amorphous Si28As7Se56S9 was studied in an ML model of a learned potential, where its density equals 3.01 g/cc.

Within an ML model of a learned potential, melt-quenched amorphous SiO2–MgO (93 mol% SiO2, 7 mol% MgO) is found to have a density of 2.21 g/cc.

amorphous Mg50Al25Si25 oxide was studied in an ML model of a learned potential, where its density equals 2.76 g/cc.

amorphous Ga28Si7Sb8S57 was studied in an ML model of a learned potential, where its density equals 3.27 g/cc.

Within an ML model of a learned potential, melt-quenched amorphous SiO2–Ta2O5–Sc2O3 (74.2 mol% SiO2, 15.1 mol% Ta2O5, 10.7 mol% Sc2O3) is found to have a density of 3.65 g/cc.

melt-quenched amorphous Ga15Ge23Si8Se54 (at.%) was studied in an ML model of a learned potential, where its density equals 4.41 g/cc.

amorphous As18Sb24Se53Te5 was studied in an ML model of a learned potential, where its density equals 4.89 g/cc.

Within an ML model of a learned potential, melt-quenched amorphous Ga43Al42S15 (at.%) is found to have a density of 3.79 g/cc.

Within an ML model of a learned potential, melt-quenched amorphous Al0.54Si0.46O0.86N0.58 is found to have a density of 2.85 g/cc.

Within an ML model of a learned potential, amorphous Si24Ge26S50 is found to have a density of 2.42 g/cc.

Within an ML model of a learned potential, amorphous Al69Ta27Ti4 oxide is found to have a density of 4.62 g/cc.

Within an ML model of a learned potential, melt-quenched amorphous Ge9As29S62 (at.%) is found to have a density of 2.80 g/cc.

amorphous Si65Mg21Sc14 oxynitride with 15% N was studied in an ML model of a learned potential, where its density equals 2.70 g/cc.

amorphous Si44Y33Mg23 oxynitride with 39% N was studied in an ML model of a learned potential, where its density equals 3.80 g/cc.

Within an ML model of a learned potential, melt-quenched amorphous Ga7Sb15Te58Se20 (at.%) is found to have a density of 5.61 g/cc.

Within an ML model of a learned potential, melt-quenched amorphous Al14Ge26As26Te27Se7 (at.%) is found to have a density of 4.82 g/cc.

Within an ML model of a learned potential, melt-quenched amorphous Si0.64Mg0.29Sr0.07O1.32N0.21 is found to have a density of 2.76 g/cc.

Within an ML model of a learned potential, melt-quenched amorphous Si0.51Mg0.49O0.8N0.47 is found to have a density of 2.80 g/cc.

amorphous Si67Y33 oxynitride with 37% N was studied in an ML model of a learned potential, where its density equals 3.62 g/cc.

melt-quenched amorphous Si15Sb20Se51S14 (at.%) was studied in an ML model of a learned potential, where its density equals 3.94 g/cc.

melt-quenched amorphous Sc2O3–SiO2–Al2O3 (30.8 mol% Sc2O3, 46.2 mol% SiO2, 23.1 mol% Al2O3) was studied in an ML model of a learned potential, where its density equals 3.04 g/cc.

Within an ML model of a learned potential, amorphous As59Ta23Y18 oxide is found to have a density of 4.79 g/cc.

melt-quenched amorphous Ga2O3–Al2O3–MgO (63.8 mol% Ga2O3, 26.7 mol% Al2O3, 9.5 mol% MgO) was studied in an ML model of a learned potential, where its density equals 3.88 g/cc.

amorphous Al51Ba49 oxynitride with 28% N was studied in an ML model of a learned potential, where its density equals 4.25 g/cc.

amorphous As11Ge28Si16Se33S12 was studied in an ML model of a learned potential, where its density equals 3.78 g/cc.

Within an ML model of a learned potential, melt-quenched amorphous Ge43Si10Sb37Te10 (at.%) is found to have a density of 5.25 g/cc.

Within an ML model of a learned potential, melt-quenched amorphous AlO1.29N0.14 is found to have a density of 2.96 g/cc.

Within an ML model of a learned potential, amorphous Sr56As31Mg13 oxide is found to have a density of 4.19 g/cc.

Within an ML model of a learned potential, melt-quenched amorphous Ga0.95Ti0.03Sc0.02O1.38N0.09 is found to have a density of 4.30 g/cc.

Within an ML model of a learned potential, melt-quenched amorphous Y2O3–Ta2O5–SiO2 (61.4 mol% Y2O3, 14 mol% Ta2O5, 24.6 mol% SiO2) is found to have a density of 5.36 g/cc.

Within an ML model of a learned potential, amorphous Ga9Sb10Se71Te10 is found to have a density of 4.74 g/cc.

melt-quenched amorphous Sb15Te33Se52 (at.%) was studied in an ML model of a learned potential, where its density equals 5.19 g/cc.